Rough figures, taken from calculations and perturbed at random

cubic BN, Be–Be defect pair (BeB–BeB) by approximate HSE06 hybrid DFT -> ε(2−/−) − Ev 1.52 eV
alpha-quartz SiO2 (space group P3221), Ge on Si's site next to Mg on Si's site by approximate HSE06 hybrid DFT -> Eb (isolated defects minus complex) for Ge(Si)⁰ + Mg(Si)²⁻ → (Ge(Si)–Mg(Si))²⁻ 0.1 eV
4H-SiC, Cl–Si defect pair (ClC–SiC) by approximate HSE06 hybrid DFT -> Eb (isolated defects minus complex) for Cl(C)²⁺ + Si(C)⁰ → (Cl(C)–Si(C))²⁺ -0.01 eV
2H-AlN, Zr–H defect pair (Zr(Al)–H(i)) by approximate HSE06 hybrid DFT -> Eb (isolated defects minus complex) for Zr(Al)⁰ + H(i)⁻ → (Zr(Al)–H(i))⁻ 0.87 eV
cubic diamond (C), Ge–Mg defect pair (GeC–MgC) by approximate HSE06 hybrid DFT -> Eb (isolated defects minus complex) for Ge(C)⁰ + Mg(C)²⁻ → (Ge(C)–Mg(C))²⁻ -1.67 eV
zinc-blende Si0.5Ge0.5, B–vacancy defect pair (BSi–VGe), alloy with ordered site occupancy by approximate HSE06 hybrid DFT (remark: B_Si–v_Ge(-1) can rearrange into a lower defect; B_Si(-1) can rearrange into a lower defect; v_Ge(0) can rearrange into a lower defect) -> Eb (isolated defects minus complex) for B(Si)⁻ + V(Ge)⁰ → (B(Si)–V(Ge))⁻ 0.1 eV
ZnTe (space group F-43m), N on Te's site next to P on Te's site by approximate HSE06 hybrid DFT -> Eb (isolated defects minus complex) for neutral defects 0 eV
bixbyite In2O3, diffusion of interstitial Ni, 2+ charge state, unpaired electrons: 2 by approximate r2SCAN meta-GGA -> 3D migration barrier 1.71 eV
HfSiO4 (space group I41/amd), Al on Si's site next to Si on Hf's site by approximate HSE06 hybrid DFT (remark: Al_Si–Si_Hf can rearrange into a lower defect) -> Ec − ε(3−/2−) 0.72 eV
A-La2O3, Si–H defect pair (Si(La)–H(i)) by approximate HSE06 hybrid DFT -> Eb (isolated defects minus complex) for Si(La)⁺ + H(i)⁺ → (Si(La)–H(i))²⁺ 0.71 eV
ferroelectric orthorhombic HfO2, Ta–Zr defect pair (TaHf–ZrHf) by approximate HSE06 hybrid DFT -> Eb (isolated defects minus complex) for Fermi level at the host's own trapped hole's level -0.03 eV
wurtzite GaN (space group P63mc), O on N's site next to Sc on Ga's site by approximate HSE06 hybrid DFT -> Eb (isolated defects minus complex) for EF at the CBM 0.14 eV
cubic Y2O3 (space group Ia-3), Al–Ge defect pair (AlY–GeY) by approximate HSE06 hybrid DFT -> Eb (isolated defects minus complex) for neutral defects 0.67 eV
ordered Hf0.5Zr0.5O2 (space group Pc), C–Sc defect pair (CO–ScHf), alloy with ordered site occupancy by approximate HSE06 hybrid DFT -> Eb (isolated defects minus complex) for C(O)²⁻ + Sc(Hf)⁻ → (C(O)–Sc(Hf))³⁻ -0.54 eV
monoclinic ZrO2, C–Ti defect pair (CO–TiZr) by approximate HSE06 hybrid DFT (remark: the host may rearrange around C_O–Ti_Zr(+6); C_O–Ti_Zr(+6) may not be converged; C_O(+6) may not be converged) -> Eb (isolated defects minus complex) for C(O)⁶⁺ + Ti(Zr)⁰ → (C(O)–Ti(Zr))⁶⁺ 0.41 eV
alpha-Al2O3 (space group R-3c), C on Al's site next to Hf on Al's site by approximate HSE06 hybrid DFT (remark: C_Al–Hf_Al(-3) has rearranged away from the named sites; the host may rearrange around C_Al–Hf_Al(-3); C_Al–Hf_Al(-4) can rearrange into a lower defect; C_Al–Hf_Al(-4) has rearranged away from the named sites; the host may rearrange around C_Al–Hf_Al(-4); C_Al–Hf_Al(-4) may not be converged) -> Ec − ε(4−/3−) 1.75 eV
rutile TiO2, F–vacancy defect pair (FO–VO) by approximate HSE06 hybrid DFT (remark: sensitive to the host's soft mode) -> Eb (isolated defects minus complex) for Fermi level at the host's own trapped electron's level -0.3 eV
β-Si3N4, Mg-on-Si substitution (MgSi) by approximate HSE06 hybrid DFT -> ε(2−/−) − Ev 1.33 eV
rock-salt MgO, Al–Ga defect pair (AlMg–GaMg) by approximate HSE06 hybrid DFT -> Eb (isolated defects minus complex) for EF at the VBM -0.49 eV
InGaZnO4 (space group P2/m), N–N defect pair (NO–NO), alloy with ordered site occupancy by approximate HSE06 hybrid DFT -> ε(−/+) − Ev 2.46 eV
diamond cubic Si (space group Fd-3m), In on Si's site next to interstitial O by approximate HSE06 hybrid DFT -> Eb (isolated defects minus complex) for In(Si)⁰ + O(i)⁰ + h⁺ → (In(Si)–O(i))⁺ -0.14 eV
2H-WS2 (space group P63/mmc), Re on W's site next to a vacancy of W by approximate HSE06 hybrid DFT (remark: the donor level of Re_W is probably too deep) -> Eb (isolated defects minus complex) for Re(W)⁺ + V(W)⁻ → (Re(W)–V(W))⁰ 0.76 eV
B4 ZnO, Na–S defect pair (NaZn–SO) by approximate HSE06 hybrid DFT -> Ec − ε(−/+) 1.73 eV
fcc Au, diffusion of Au-site Si via Au vacancies by approximate r2SCAN meta-GGA -> 3D migration barrier 0.3 eV